Estimated by a model fitted to DFT

P63/mmc MnBi(10-10) on P-3m1 Ba3MgNb2O9(11-20) by ML-estimated r2SCAN+rVV10 (remark: this method failed a lab check: work of separation) => interfacial work of separation 0.75 J/m2
tetragonal BAsO4(100) grown on tetragonal AgYTe2(101) by ML-estimated r2SCAN+rVV10 => interfacial work of separation 0.88 J/m2
Pnma SrCO3(100) on Pnma Sr2Sn(001) by ML-estimated r2SCAN+rVV10 => interfacial work of separation 1.12 J/m2
P6/mmm YSi2(11-20) on P63mc CdS(0001)A by ML-estimated r2SCAN+rVV10 (remark: this method failed a lab check: work of separation) => interfacial work of separation 1.41 J/m2
trigonal Sb2Te(0001) grown on tetragonal WSi2(110) by ML-estimated r2SCAN+rVV10 => interfacial work of separation 1.78 J/m2
hexagonal BeO(11-20) grown on cubic YNiBi(110) by ML-estimated r2SCAN+rVV10 => interfacial work of separation 0.69 J/m2
tetragonal RbAlF4(001) grown on cubic Sc4C3(100) by ML-estimated r2SCAN+rVV10 => interfacial work of separation 0.74 J/m2
hexagonal ZrNi3(10-10) grown on fcc Rh(100) by ML-estimated r2SCAN+rVV10 => interfacial work of separation 5.09 J/m2